Surrogate-model predictions

We ran surrogate HSE06 on a vacant Al site immediately neighbouring Fe substituting for Al in sapphire (Al2O3) (remark: shallow levels aren't counted) and found that its transition level below conduction band (-2/-3) is 5.6 eV. When an interstitial Li atom and Ba substituting for Ga side by side in In0.5Ga0.5As, with In and Ga in alternate (001) planes (the real alloy is mostly random) is calculated with ML-estimated HSE06 (remark: shallow levels aren't counted), the (+1/0) level measured from the valence band maximum is 0.02 eV. We ran ML-estimated HSE06 on the nearest-neighbour configuration of one Au atom in place of a host C atom and substitutional N on the C site in 4H-SiC and found that its binding energy (positive if they attract) (between neutral defects) is 2.56 eV. We ran ML-estimated HSE06 on one C atom in place of a host O atom next to an extra H atom between lattice sites in rutile SnO2 (remark: shallow levels aren't counted) and found that its transition level below conduction band (+5/+3) is 1.87 eV. When a vacancy of Ga next to interstitial Co in monoclinic Ga2O3 is calculated with estimated HSE06, the binding energy (positive if they attract) (between neutral defects) is 7.1 eV. We ran ML-predicted HSE06 on C occupying one O site as a nearest neighbour of Ag occupying one Hf site in monoclinic HfO2 and found that its stabilization energy of the pair in Ag_Hf(-3) + C_O(+6) → Ag_Hf–C_O(+3) is 4.56 eV. When the As_N-Zn_Al pair in 2H-AlN is calculated with ML-estimated HSE06 (remark: shallow levels aren't counted), the transition level for +1/0 relative to the VBM is 1.41 eV. When vacancy-mediated W_Si (V_Si partner) in the 0 charge state in silicon is calculated with surrogate r2SCAN, the migration barrier is 2.16 eV. We ran ML-predicted HSE06 on a native Ga interstitial adjacent to a vanadium interstitial defect in zincblende GaAs and found that its complex binding energy (Ga_{i}^{•} + vanadium_{i}^{•} -> (Ga_{i}-vanadium_{i})^{••}, energy released on pairing) is 0.39 eV. We ran surrogate HSE06 on the first-neighbour pair formed by Be substituting for B and substitutional Na on the B site in h-BN (space group P63/mmc) and found that its binding energy of the pair in charge state +1 is 2.05 eV. We ran estimated HSE06 on Fe at an In site next to Na substituting for In in zinc-blende InP (space group F-43m) and found that its neutral-state association energy is 0.38 eV. When a complex of the As_N substitutional defect and As substituting for Si at nearest-neighbour separation in β-Si3N4 is calculated with ML-estimated HSE06 (remark: shallow levels aren't counted), the (-1/-3) level measured from the valence band maximum is 5.11 eV. When the nearest-neighbour pair of Y substituting for Si and P occupying one Si site in α-quartz SiO2 is calculated with surrogate HSE06 (remark: shallow levels aren't counted), the location of ε(+1/0) above the valence band edge is 1.15 eV. When a Sb_In substitution beside N on the O site in bixbyite In2O3 is calculated with surrogate HSE06, the binding energy at E_F = the conduction band's bottom is 1.38 eV. When Ta on interstitial sites with charge +1 in YF3 (orthorhombic) is calculated with estimated r2SCAN, the diffusion barrier is 1.35 eV. We ran ML-estimated HSE06 on a Cu interstitial beside the Zr vacancy in HfZrO4 (space group Pc) (an ordered alloy) and found that its binding energy in the neutral charge state is 6.89 eV. When the first-neighbour pair formed by substitutional Y on the C site and one Sb atom in place of a host C atom in C (space group Fd-3m) is calculated with ML-estimated HSE06, the Fermi-level-dependent binding energy at the valence band's top is 1.55 eV. We ran ML-estimated HSE06 on Hf at a site normally held by Ce and substitutional Te on the O site side by side in cubic CeO2 and found that its pair binding energy at total charge +4 is 1.11 eV. We ran ML-predicted HSE06 on an empty N lattice site immediately neighbouring the Te_N substitutional defect in α-GaN and found that its charge-conserving binding energy for Te_N(+1) + v_N(+1) → Te_N–v_N(+2) is 0.29 eV. When B at a site normally held by Si and Ba at a site normally held by Si on neighbouring sites in hafnon, HfSiO4 is calculated with estimated HSE06, the fixed-charge binding energy (q = -2) is 0.81 eV. We ran estimated HSE06 on the first-neighbour pair formed by an extra Na atom between lattice sites and the Ag_Zr substitutional defect in baddeleyite (ZrO2) (remark: shallow levels aren't counted) and found that its thermodynamic 0/-1 level above the valence band is 1.47 eV. We ran estimated HSE06 on W occupying one Y site in the first coordination shell of Fe at a site normally held by Y in bixbyite Y2O3 (remark: shallow levels aren't counted) and found that its energy of the -1/-2 transition below the conduction band bottom is 0.53 eV. We ran ML-r2SCAN on Ni_int(+1) in CaF2 (fluorite-type) and found that its migration barrier is 1.55 eV. We ran ML-HSE06 on the first-neighbour pair formed by interstitial Ni and Fe at a site normally held by Mo in 2H-MoS2 (space group P63/mmc) and found that its binding energy (positive if they attract) (between neutral defects) is 0.07 eV. When a single Hf atom replacing Zn in the first coordination shell of a vacant S site in zinc-blende ZnS (space group F-43m) is calculated with ML-estimated HSE06 (remark: shallow levels aren't counted), the transition level above valence band (+1/0) is 2.04 eV. We ran ML-predicted HSE06 on the Al_Ti-Cr_i pair in rutile (TiO2) and found that its pair binding energy for a Fermi level at mid-gap is 0.48 eV. We ran ML-predicted r2SCAN on K migration by the vacancy mechanism in Ti (space group P63/mmc) (hcp, on Ti's site, paired with a vacancy of Ti) and found that its migration barrier is 1.23 eV. When vanadium migration by the vacancy mechanism in Ge (space group Fd-3m) (diamond-cubic, on Ge's site, paired with a vacancy of Ge, charge +1) is calculated with ML-predicted r2SCAN meta-GGA, the migration barrier is 1.33 eV. We ran estimated HSE06 on S interstitial in charge state -2 in ZnO (space group P63mc) (wurtzite) and found that its hopping barrier for long-range diffusion is 1.03 eV.